Estimates only: a machine-learned model predicted what each named method would give, and no value below is a calculation or measurement. Some random noise has been added.

For the Bi_Si substitutional defect where Pt3In meets Si(110) (remark: an idealized interface), surrogate r2SCAN gives the segregation energy (minimum dopant energy over interface sites minus its energy within the semiconductor) as about -1.2 eV.
Method: surrogate r2SCAN; property: interfacial dopant segregation energy; structure: the HfRh/Si(111) interface with Au at an interstitial site (remark: an idealized interface); value: -1.9 eV.
Next is an extra Pt atom between lattice sites at the interface of Ti on Si(001) (remark: an idealized interface), where surrogate r2SCAN puts the energy of segregation (dopant at the optimal interface site minus dopant in the semiconductor) at -2.4 eV.
For P occupying one Si site at an interface site in the Zn/Si(110) stack (remark: an idealized interface), surrogate r2SCAN gives the segregation energy per dopant atom as -1.39 eV.
Using surrogate r2SCAN, we find that the interfacial segregation energy for the Li_i defect at an interface site in the Lu5Si3 (relaxed from COD 7222809)/Si(001) stack (remark: an idealized interface) is -0.6 eV.
The surrogate r2SCAN solute segregation energy (energy with the dopant at its preferred interface site less that with it in the semiconductor) for HfGe (FeB type) on Si(111) with the Hf_i defect at the interface (remark: an idealized interface) is -3.3 eV.
Our surrogate r2SCAN estimate of the dopant segregation energy (positive if the dopant prefers the semiconductor interior to every interface site) for Zr at an interstitial site sitting between the Al film and the SiGe(110) surface (remark: an idealized interface) is -2.13 eV.
The table lists the surrogate r2SCAN dopant segregation energy (best interface site relative to the semiconductor interior, negative if the interface is preferred) for one Cl atom in an interstitial position at the interface that Si(111) forms with PdGa (remark: an idealized interface) as about -3.3 eV.
Surrogate r2SCAN | Se on a host lattice site where Pt2Sn3 meets Si(001) (remark: an idealized interface) | minimum segregation energy (interface minus semiconductor interior, at the most favourable site) | -2.0 eV
